Rough figures, taken from calculations and perturbed at random

With approximate HSE06, we obtain for N on Si's site next to Pt on Si's site in silicon (remark: N_Si–Pt_Si(-1) has rearranged away from the named sites) a (+1/-1) level measured from the valence band maximum of 0.69 eV.